entry: V2MnS5 | ML-estimated electronic permittivity | 17